formula; space group; theory; remark; result
AuAl3Te5; P1, no. 1; ML-r²SCAN+rVV10; -; predicted band gap 1.53 eV
Y10Ge4Pd; P63/mmc; ML-r2SCAN; -; plasma frequency 1.58 eV
ML α-In2Se3 (octahedral In down) supported on Rh(111); -; ML-r²SCAN+rVV10 with HSE06 band edges; this method failed a lab check; electron barrier -0.31 eV
amorphous silicon yttrium oxynitride (Y/(Si+Y) = 0.27, N/(N+O) = 0.3); -; ML-r2SCAN; a learned potential made the glass; static dielectric constant 9.2
Sc18Mn3Al3Co2Pd15; Cmmm, no. 65; ML-r2SCAN; -; predicted band gap 0.00 eV
Pd3As2S8; P-3m1; ML-GW (G0W0@r²SCAN); -; predicted band gap 2.45 eV
PdF2; P3121; ML-HSE06; -; predicted band gap 2.90 eV
B6Cr2O15; Ccc2, no. 37; ML-r2SCAN; -; static dielectric constant 5.93
PdSn3–SiGe(001) interface; -; ML-r2SCAN; -; interface energy 0.64 J/m²
crystalline Pt3W/amorphous Al2O3 interface, interfacial oxygen 4.5 nm⁻²; -; ML-r2SCAN; "a learned potential made the glass; this method failed a lab check"; effective work function 5.75 eV
Ir(111) on BaSO4(001) (baryte structure); -; ML-r²SCAN+rVV10 with HSE06 band edges; -; electron barrier 4.75 eV
ZrRu(100) [Pm-3m]/PrMg2(110) [Fd-3m] interface; -; ML-r²SCAN+rVV10; this method failed a lab check; work of separation 3.29 J/m²